Estimates for ideal, clean interfaces

## film of face-centered cubic Ag(110) on MAX-phase V₂GaC(0001)
ML-estimated r2SCAN+rVV10 results
W_sep: 2.95 J m-2

## film of fluorite-type NiSi₂(110) on rhombohedral Sr₃P₂O₈(011̄2)
ML-estimated r2SCAN+rVV10 results
remark: this method failed a lab check: work of separation
W_sep: 0.64 J m-2

## film of fcc Pd(110) on tetragonal BaTe₃(100)
ML-estimated r2SCAN+rVV10 results
remark: this method failed a lab check: work of separation
W_sep: 2.54 J m-2

## film of cubic V₃Sb(111) on AlB2-type ThNi₂(0001)
ML-estimated r2SCAN+rVV10 results
W_sep: 4.87 J m-2